Mg2Hf5O12 in P-1 was studied in ML-DFT-r2SCAN, where its εs equals 19.2.